Compound & Theory & Remark & Unrelaxed work of separation [J/m²] \\
\hline
TiSi$_3$ electrode on a-SiO$_2$ & ML-r²SCAN & a learned potential made the glass & 0.6 \\
Al$_3$Ta electrode on a-SiO$_2$ & ML-r²SCAN & a learned potential made the glass & 0.8 \\
Mg$_3$Nb electrode on a-HfSiO$_4$ & ML-r²SCAN & a learned potential made the glass & 1.3 \\
In$_3$Ru electrode on a-ZrO$_2$, with 2 interfacial O atoms per nm² & ML-r²SCAN & a learned potential made the glass & 1.4 \\
Rh3Hf on amorphous HfSiO4 & ML-r²SCAN & a learned potential made the glass & 1.5 \\
crystalline WN electrode on a-HfSiO$_4$ & ML-r²SCAN & a learned potential made the glass & 1.4 \\
Y electrode on a-HfSiO$_4$, with 7 interfacial O atoms per nm² & ML-r²SCAN & a learned potential made the glass & 2.9 \\
crystalline AuTi on amorphous HfSiO4 & ML-r²SCAN & a learned potential made the glass & 2.1 \\